# ML estimates (not first-principles results)

| Compound | Symmetry | System | Functional | Remark | Result |
|---|---|---|---|---|---|
| TbScGa2Co2 | P4 | - | ML-r2SCAN | - | direction-averaged coefficient of linear thermal expansion (CLTE) at 300 K 12 ppm/°C |
| Cu4HfTe4 (copper hafnium telluride) | I-42m | point defect V_Cu (q = 0), Cu-rich | ML-r2SCAN+rVV10 | - | ΔE_f 0.2 eV |
| Al4Ga2SiGe2Te3(10-11) surface | P-3m1 | - | ML-r2SCAN+rVV10 | - | surface energy σ 0.8 J/m^2 |
| Al8InGa7Ag16Se32 | P2 | - | ML-r2SCAN | - | estimated electronic band gap 1.2 eV |
| MnCoO3 | P-1 | Mn migration by the vacancy mechanism, charge: 2, path: the easiest | ML-r2SCAN+U on a learned potential's paths | - | E_mig 2.0 eV |
| single-layer α-In2Se3 (octahedral In down)/Ag(110) | - | - | ML-r2SCAN+rVV10 | - | unrelaxed interfacial cleavage energy 0.9 J/m^2 |
| ZnCdSbI | C2 | - | ML-HSE06 | - | estimated electronic band gap 1.7 eV |
| ZrAl2Si4Bi4 | Pnma | - | ML-r2SCAN+rVV10 | - | Drude plasma energy ħΩ_p 2.9 eV |
| SiO2/HfO2 (amorphous, oxide dipole layer with Mo/Ta = 50/50) | - | - | ML-r2SCAN | a learned potential made the glass; this method failed a lab check; the HfO2 is largely crystalline | threshold voltage shift -0.29 V |
| La0.5Bi0.5GaO3/KTaO3 on SrTiO3(001) | - | - | an ML model of a dielectric-dependent hybrid + SOC | this method failed a lab check | ΔE_c (second layer relative to the first layer) -1.1 eV |
| amorphous tantalum boron oxide (Ta0.58B0.42O2.08) | - | - | ML-r2SCAN+rVV10 | a learned potential made the glass | formation energy relative to the pure elements -2.8 eV/atom |
| Zn2TeS | R3m | (0001) surface | ML-r2SCAN+rVV10 | - | surface energy σ 0.5 J/m^2 |
| junction between La0.5Bi0.5YO3 and PbSnO3, strained to Ba0.5Sr0.5Hf0.25Sn0.75O3 (001) | - | - | an ML model of a dielectric-dependent hybrid + SOC | this method failed a lab check | ΔE_v (first layer relative to the second layer) 0.4 eV |
| Ca3Te2S | P-3m1 | - | ML-r2SCAN and r2SCAN+rVV10 | - | electronic dielectric constant 5.5 |
| BiSbS3(10-1) surface | P2_1/m | from the bulk band edges | ML-r2SCAN+rVV10 | - | ionization potential (IP) 5.5 eV |
| titanium | P6_3/mmc | S as a dilute alloying solute | ML-r2SCAN | - | ΔH_sol (elemental solute reference) -1.3 eV |